Values estimated by a neural network for real and hypothetical materials (not calculations)

We ran ML-r2SCAN with HSE06 band edges on a fluorine substitutional on sulfur (F_{S}) in S₃SeZn₄ [P4̄3m] (in the growth that favours it most) (remark: further charges may be stable) and found that its E_form (EF at midgap) is 0.96 eV.

We ran ML-r2SCAN+rVV10 with HSE06 band edges on Mg on Y's site in Y2Te3 [R-3m] (in the growth that favours it most) (remark: further charges may be stable) and found that its E_form (EF at midgap) is 0.25 eV.

When an arsenic interstitial (Asᵢ) in As₄GeS₇ [P2₁/m] (in the growth that favours it most) is calculated with ML-r2SCAN+rVV10 with HSE06 band edges (remark: further charges may be stable), the E_form (EF at midgap) is 0.94 eV.

We ran ML-r2SCAN with HSE06 band edges on an oxygen monovacancy (V_{O}) in Gd₂O₇Ti₂ [C2/m] (in the growth that favours it most) (remark: further charges may be stable) and found that its E_form (EF at midgap) is -0.23 eV.

We ran ML-r2SCAN with HSE06 band edges on Li on Mg's site in Mg2Sn2AsP3 [C2] (in the growth that favours it most) (remark: further charges may be stable) and found that its E_form (EF at midgap) is 0.82 eV.

When Si on B's site in InBAs2 [I-42d] (in the growth that favours it most) is calculated with ML-r2SCAN+rVV10 with HSE06 band edges (remark: further charges may be stable), the E_form (EF at midgap) is 0.93 eV.

When Pd on Al's site in Al5As3S3 [Pmm2] (in the growth that favours it most) is calculated with ML-r2SCAN with HSE06 band edges (remark: further charges may be stable), the E_form (EF at midgap) is 2.57 eV.

We ran ML-r2SCAN with HSE06 band edges on an actinium monovacancy (V_{Ac}) in AcO₄Ta [C2/c] (in the growth that favours it most) (remark: further charges may be stable) and found that its E_form (EF at midgap) is 1.44 eV.

We ran an ML model of the study of a defect (r2SCAN, against HSE06's band edges) on an interstitial hydrogen atom (Hᵢ) in PoRa₁₂S₉Se₂ [P1̄] (remark: further charges may be stable) and found that its ΔHf of the defect at EF = E_VBM + Eg/2 in its most favorable growth limit is 1.08 eV.

When interstitial P in Ba3Al2P4 [C2/c] (in the growth that favours it most) is calculated with ML-r2SCAN with HSE06 band edges (remark: further charges may be stable), the E_form (EF at midgap) is 1.07 eV.

When an aluminum substitutional on zinc (Al_{Zn}) in BeO₃Zn₂ [Imm2] (in the growth that favours it most) is calculated with ML-r2SCAN with HSE06 band edges (remark: further charges may be stable), the E_form (EF at midgap) is -0.72 eV.

We ran ML-r2SCAN+rVV10 with HSE06 band edges on Ga on Y's site in Sr2YGaTe5 [Cmc21] (in the growth that favours it most) (remark: further charges may be stable) and found that its E_form (EF at midgap) is 0.79 eV.

When an oxygen substitutional on hydrogen (O_{H}) in AcH₂I [P3̄m1] is calculated with an ML model of the study of a defect (r2SCAN+rVV10, against HSE06's band edges) (remark: further charges may be stable), the ΔHf of the defect at EF = E_VBM + Eg/2 in its most favorable growth limit is 1.47 eV.

When a strontium monovacancy (V_{Sr}) in OSSr₂ [P4/nmm] (in the growth that favours it most) is calculated with ML-r2SCAN+rVV10 with HSE06 band edges (remark: further charges may be stable), the E_form (EF at midgap) is 1.44 eV.

We ran ML-r2SCAN with HSE06 band edges on a nitrogen substitutional on arsenic (N_{As}) in As₄Fe [C222₁] (in the growth that favours it most) (remark: further charges may be stable) and found that its E_form (EF at midgap) is 2.91 eV.

We ran ML-r2SCAN+rVV10 with HSE06 band edges on a francium monovacancy (V_{Fr}) in FrSe₃Te [P2₁/c] (in the growth that favours it most) (remark: further charges may be stable) and found that its E_form (EF at midgap) is 0.04 eV.